To the reader: each result here is what a machine-learned model estimates the named functional would give, not a calculation or measurement. Some random noise has been added.

The predicted stepwise interstitial binding energy for niobium at an interstitial site held at a complex of one vacancy and four C on adjoining lattice sites in diamond-cubic Ge (Fd-3m) (remark: all defects neutral), using ML-HSE06 hybrid DFT, is 5.2 eV.
The ML-HSE06 hybrid DFT stepwise interstitial binding energy for the nickel interstitial added to a vacant site bordered by three Sn in substitutional positions in Si (remark: all defects neutral) is about 1.62 eV.
When a vacancy whose nearest neighbours include one As and one N in diamond cubic Si (Fd-3m) is treated with ML-HSE06 hybrid DFT, the total binding energy (neutral cluster relative to all its separate neutral parts, positive if bound) is about 4.7 eV.
Result for a defect pair of a Re substitutional on Si and a Zn substitutional on Si (ReSi–ZnSi) in zinc-blende Si0.5Ge0.5 (an ordered alloy), ML-HSE06 hybrid DFT level, binding energy (neutral pair from neutral constituents, energy released on pairing): about 0.5 eV.
What does ML-HSE06 hybrid DFT give for the binding energy (positive if they attract) (between neutral defects) of a tungsten substitutional complexed with a lithium interstitial defect in diamond cubic silicon? 2.1 eV.
Q: What is the ML-HSE06 hybrid DFT total cluster binding energy for the GaBeV complex in diamond-cubic Ge (Fd-3m) (remark: all defects neutral)? A: about 1.05 eV.
ML-HSE06 hybrid DFT predicts the stepwise interstitial binding energy for a vacant site bordered by three Si in substitutional positions in diamond-cubic Ge (Fd-3m) with an interstitial zirconium atom attached (remark: all defects neutral) to be 3.3 eV.
Here the E_bind (positive means attraction) for neutral defects for Ca on Ge's site next to interstitial O in diamond-cubic Ge (Fd-3m) is given by ML-HSE06 hybrid DFT as about 1.4 eV.
Estimated stepwise interstitial binding energy for a vacant site bordered by one N in substitutional positions in Si-I after capturing interstitial molybdenum (remark: all defects neutral) (ML-HSE06 hybrid DFT): about 3.0 eV.
